Estimates, from a fitted model

Table. ML-estimated volume per atom [Å³].
ZnBSe3: 20.9
Pnma Ca3FeO5: 12.85
Ag3Nb3Zr2Ba3S16: 22.5
BaCs2As2O7: 19.35
RbV2.7Cu0.3Cd3O11: 14.15
AlK6ClO4: 21.0
MnHfCO3F: 13.10
LaBe2HO4: 9.97
EuCrSb2.9P0.1: 25.5
BNaO3Sr: 12.43
MnAg0.1667Ge0.1667C0.1333N0.2: 12.38
K3Mo2S6F3: 23.4
MgSr3Sb2O9: 12.84
MnBi0.7Te4Sb1.3: 30.6
NiGdAsO: 15.88
GaNd3N (Pm-3m, no. 221): 23.7
Os4AgAl6Zr11: 18.72
Cu2SbPt (F-43m, no. 216): 15.13
Ge4I4O: 32.5
RbMgC3I12Br3: 38.7
Pd3Sr3Br2F28: 14.74
Zr0.72Ti0.28Zn2: 16.45
Sm2As6SeS11: 22.8
Tm6Pr2CsNdS14: 24.5
BaPH3O5 (Pbca, no. 61): 11.68
Pd3V5: 14.10
Gd0.08La0.92Te: 32.7
Ba3Ag2S3.2Se0.8: 27.1
H2RuC3I2O4: 18.58
Mg0.8Ga0.2: 21.2
AgH10Ge4Cl2BrN2: 14.63
Ni17Ca2: 12.55